Surrogate-model predictions for materials that may not exist (not simulated directly).

Calculations on NbAl3 on BAs(001) with ML-DFT-r2SCAN yield a specific interface energy γi of 1.40 J m⁻². Calculations on F on O's site in TiO2 (space group C2/m) with ML-DFT-HSE06 (remark: further charges may be stable) yield an ε(0/1+) − Ev of 3.87 eV. Calculations on LaZn on Ge(110) with ML-DFT-r2SCAN yield a specific interface energy γi of -1.49 J m⁻². With ML-r²SCAN+rVV10 with HSE06 band edges, we obtain for Pnma GdGaO3(100) on I-42d CuInS2(101) (remark: 4f levels left out) an Ev(film) - Ev(substrate) of -2.86 eV. Calculations on VGe2 on β-Ga2O3(001) with ML-DFT-r2SCAN yield a specific interface energy γi of 1.26 J m⁻². With ML-DFT-r2SCAN, we obtain for ScAlSiO5 (110) (space group Pbam, no. 55) a γ_surf of 1.33 J m⁻². With ML-DFT-r2SCAN, we obtain for the interface between crystalline Nb3TiN4 and a-HfO2 (remark: a learned potential made the glass; this method failed a lab check) a metal gate effective work function of 3.70 eV. Calculations on a film of Ni (001) on MoB (110) with ML-r²SCAN+rVV10 (remark: this method failed a lab check) yield an ideal work of separation of 4.44 J m⁻². Calculations on amorphous MnWB (atomic ratio Mn:W:B = 59:19:22) with ML-DFT-r2SCAN (remark: a learned potential made the glass) yield a density (d) of 9.57 g/cm^3. With ML-r²SCAN with HSE06 band edges, we obtain for NiGe on AlGaN2(000-1) (remark: this method failed a lab check) an n-type Schottky barrier height of 1.89 eV. With an ML model of a learned potential, we obtain for amorphous Si–Al–Ti–O (22.1 at.% Si, 10.5 at.% Al, 2.5 at.% Ti and 64.9 at.% O) a mass per unit volume of 2.35 g/cm^3. With ML-r²SCAN+rVV10, we obtain for Rb3KAg2As2 (space group P2, no. 3) an average electron effective mass of 0.36 m_0.